Machine-learning estimates, not calculations

Calculations on the Au_C-Sn_Si pair in 4H-SiC with ML-estimated HSE06 yield a binding energy (positive if they attract) (Au_C(+1) + Sn_Si(0) → Au_C–Sn_Si(+1)) of 0.31 eV.